* glassy tellurium scandium oxide (Te₀.₈₄Sc₀.₁₆O₁.₉₂): ML-r2SCAN+rVV10 (remark: a learned potential made the glass) gravimetric density 5.29 g/cm^3
* LiZn(100) grown on TiO₂(112) (I4₁/amd): ML-r2SCAN+rVV10 (remark: this method failed a lab check) work of separation 1.27 J m-2
* orthorhombic Ge₅Ag₄Si (Cmmm): ML-r²SCAN modulus of rigidity 23.4 GPa
* HfTi16Si6Ag2Ge7 (P1): ML-r²SCAN electron-phonon resistivity at 300 K 87 micro-ohm cm
* 1L-PdS₂/Zn(10-10) interface: ML-r2SCAN+rVV10 unrelaxed work of separation W_sep 0.44 J m-2
* glassy Si-Se-Zr-Sb (26 at.% Se, 15 at.% Zr and 5 at.% Sb, balance Si): ML-r²SCAN (remark: a learned potential made the glass) εs 15.1
* glassy SiCaON (24.3 at.% Si, 19.1 at.% Ca, 34.5 at.% O and 22.1 at.% N): ML-r2SCAN+rVV10 (remark: a learned potential made the glass) Young's modulus E 103 GPa
* triclinic Sr₂PrGdPd₄Pt₄ (P-1): ML-r²SCAN (remark: 4f levels left out) predicted band gap 0.00 eV
* Ta7Ti8IrC16 (P-1), (-211) surface: ML-r²SCAN E_surf 1.62 J m-2
* tetragonal Sr₂₀Zn₂Sb₆As₃Au (I4/mcm): ML-r²SCAN E_form -1.00 eV/atom
* In0.6875Al0.25Ga0.0625As/InP0.6875Sb0.3125 on InAs(110): ML-HSE06+SOC (remark: this method failed a lab check) conduction-band edge of InP₀.₆₈₇₅Sb₀.₃₁₂₅ above that of In₀.₆₈₇₅Al₀.₂₅Ga₀.₀₆₂₅As 0.17 eV
* monoclinic Bi₃O₄F (P2/c): ML-r2SCAN+rVV10 predicted band gap 2.83 eV
* melt-quenched amorphous Zr-Pt-P (34 at.% Pt and 12 at.% P, balance Zr): ML-r²SCAN (remark: a learned potential made the glass) gravimetric density 10.28 g/cm^3
* Al3Nb on amorphous Al2O3: ML-r²SCAN (remark: a learned potential made the glass) unrelaxed work of separation 1.51 J m-2
* Ho on GaN(000-1): ML-r2SCAN with HSE06 band edges (remark: this method failed a lab check; 4f levels left out) ΦBn 0.34 eV
* Ca3MgGa3 (Cmcm), (010) surface: ML-r²SCAN WF 2.71 eV